# Output of a DFT surrogate for materials that may not exist

crystal  symmetry  method  E_f [eV per atom]
Si18RhN  R-3m  ML-DFT-PBEsol  -0.05
monoclinic Ir₃Pd₃Hf₂B₄  P2/m, monoclinic  ML-DFT-r2SCAN  -0.63
triclinic C₁₆H₁₂Cd₃N₂O₁₆  P-1, triclinic  ML-r2SCAN+rVV10  -0.75
orthorhombic In₂Tl₁₀Rb₃B₅F₃₀  Pmm2, orthorhombic  ML-DFT-r2SCAN  -2.58
trigonal AuCuPdZr  P-3m1, trigonal  ML-DFT-r2SCAN  -0.48
monoclinic Sc₃In₃Au₂Ag₄Se₁₂  C2/m, monoclinic  ML-DFT-HSE06  -0.85
rhombohedral PuIn₆O₁₂  R-3, rhombohedral  ML-r2SCAN+U  -2.07
orthorhombic titanium(II) fluoride (TiF₂)  Cmcm, orthorhombic  ML-DFT-HSE06  -3.21